Learned estimates of DFT results for real and hypothetical materials

Calculations on Ni (111) on top of Ta3N5 (110) with ML-r²SCAN+rVV10 (remark: this method failed a lab check) yield a work of separation of 2.16 J/m².

Calculations on Ce(111) on SiO2(101) (α-cristobalite structure) with ML-r²SCAN+rVV10 (remark: this method failed a lab check) yield a work of separation of 0.48 J/m².